Estimated by a model fitted to DFT

We ran surrogate HSE06 on the 1NN complex of the Mn_i defect with an extra O atom between lattice sites in beta-Ga2O3 (space group C2/m) (remark: shallow levels aren't counted) and found that its position of the +1/0 level above the VBM is 2.86 eV.
We ran ML-predicted HSE06 on the 1NN complex of Na at an interstitial site with a single O vacancy in bixbyite In2O3 (space group Ia-3) (remark: shallow levels aren't counted) and found that its ε(+3/+2) − E_V is 2.23 eV.
We ran ML-estimated HSE06 on a complex of the Te-on-O substitution and the Zr-on-Si substitution at nearest-neighbour separation in alpha-quartz SiO2 (space group P3221) (remark: shallow levels aren't counted) and found that its E(+2/+1) − E_VBM is 1.59 eV.
When one Sr atom in place of a host Zr atom directly beside the W-on-Zr substitution in monoclinic ZrO2 is calculated with ML-estimated HSE06 (remark: shallow levels aren't counted), the transition level above valence band (0/-1) is 3.4 eV.
We ran ML-predicted HSE06 on the Cd_Hf-La_Hf complex in monoclinic HfO2 (remark: shallow levels aren't counted) and found that its ε(0/-1) above the valence band maximum is 0.87 eV.
When a single Cl interstitial immediately neighbouring the W_Ga substitutional defect in wurtzite GaN is calculated with ML-HSE06 (remark: shallow levels aren't counted), the energy of the +4/+3 transition above the valence band top is 0.53 eV.
When S on the P sublattice next to a single Zr atom replacing In in zinc-blende InP (space group F-43m) is calculated with estimated HSE06 (remark: shallow levels aren't counted), the energy of the +2/0 transition above the valence band top is 1.28 eV.
We ran ML-HSE06 on the nearest-neighbour pair of one Li atom in place of a host Al atom and the Fe-on-Al substitution in alpha-Al2O3 (space group R-3c) (remark: shallow levels aren't counted) and found that its energy of the +2/+1 transition above the valence band top is 0.36 eV.
We ran ML-estimated HSE06 on the C_B substitutional defect in the first coordination shell of the Zn-on-B substitution in h-BN (remark: shallow levels aren't counted) and found that its energy of the +1/0 transition above the valence band top is 0.61 eV.
When the Al_Si-P_Hf complex in HfSiO4 (space group I41/amd) is calculated with estimated HSE06 (remark: shallow levels aren't counted), the +2/+1 level, VBM-referenced is 0.02 eV.